Surrogate-model predictions

crystal & method & remark & work of interfacial separation [J/m²] \\
\hline
CaMg$_2$Sb$_2$ (0001) covered by LaPt$_2$ (111) & ML-predicted r2SCAN+rVV10 & this method failed a lab check: work of separation & 1.61 \\
RbYS$_2$ (11$\bar{2}$0) covered by La$_2$O$_2$Te (101) & ML-predicted r2SCAN+rVV10 & - & 0.84 \\
P63/mmc Nb4AlC3(0001) on R-3 ZnPdF6(01-12) & ML-predicted r2SCAN+rVV10 & this method failed a lab check: work of separation & 5.98 \\
SrMg$_2$As$_2$ (0001) covered by Bi$_2$Ir$_2$O$_7$ (111) & ML-predicted r2SCAN+rVV10 & this method failed a lab check: work of separation & 1.84 \\
tetragonal MoO$_2$ (001) covered by Sr$_2$Ru$_3$O$_{10}$ (10$\bar{1}$) & ML-predicted r2SCAN+rVV10 & - & 2.37 \\
SrCO$_3$ (001) covered by Nb$_2$C (201) & ML-predicted r2SCAN+rVV10 & this method failed a lab check: work of separation & 1.47 \\
Nb$_5$N$_6$ (10$\bar{1}$0) covered by ZrN (100) & ML-predicted r2SCAN+rVV10 & - & 2.66 \\
WC (11$\bar{2}$0) covered by ZrSi$_2$ (010) & ML-predicted r2SCAN+rVV10 & - & 4.52 \\
HoHg (100) covered by TaNi$_3$ (010) & ML-predicted r2SCAN+rVV10 & - & 3.9 \\
RbAgO (110) covered by PrN (100) & ML-predicted r2SCAN+rVV10 & - & 0.62 \\
YPd$_3$ (110) covered by PdTe (10$\bar{1}$0) & ML-predicted r2SCAN+rVV10 & - & 2.46 \\
ZrPtGe (001) covered by LaRh (010) & ML-predicted r2SCAN+rVV10 & - & 2.53 \\